None of the values below was calculated or measured; each is a machine-learned estimate of what the named method would yield. Some random noise has been added.

Modelling the Ti2AlN/Si(110) heterointerface hosting a single S atom replacing Si (remark: an idealized interface) with surrogate r²SCAN, one finds that the best-site segregation energy (interface minus semiconductor interior) is -3.14 eV.
The entry for As at a site normally held by Ge where LaRh3 meets Ge(100) (remark: an idealized interface) records the surrogate r²SCAN interface segregation energy (referenced to the dopant inside the semiconductor, negative if the best interface site attracts it) as -1.30 eV.
The segregation energy per atom (most stable interface position minus a position inside the semiconductor) that surrogate r²SCAN assigns to As on a host lattice site at the interface of PdIn on Ge(100) (remark: an idealized interface) is about -0.89 eV.
If you need the interface segregation energy for one Ge atom in place of a host Si atom placed at the Ta5Si3-on-Si(111) interface (remark: an idealized interface), surrogate r²SCAN gives 0.47 eV.
The surrogate r²SCAN data give the segregation energy for an interstitial Cr atom located at the Ge(111)/Y3Si5 boundary (remark: an idealized interface) as -3.2 eV.
Within the surrogate r²SCAN approximation, the bulk-to-interface segregation energy for a substitutional Sn atom at the plane of contact between Y2In and SiGe(100) (remark: an idealized interface) takes the value -0.30 eV.
As for the ErBi (relaxed from COD 1539423)/Si(111) interface with interstitial Nb (remark: an idealized interface), the interfacial segregation energy with surrogate r²SCAN comes out at -1.6 eV.
With the surrogate r²SCAN functional, the solute segregation energy (energy with the dopant at its preferred interface site less that with it in the semiconductor) for a single B atom replacing Si placed at the YSb-on-Si(100) interface (remark: an idealized interface) works out to -0.5 eV.
For reference, the surrogate r²SCAN interfacial segregation energy for an extra Ag atom between lattice sites at the plane of contact between a-Si0.6Ca0.4O1.16N0.29 and SiGe(100) (remark: an idealized interface; a learned potential made the glass) is -1.79 eV.
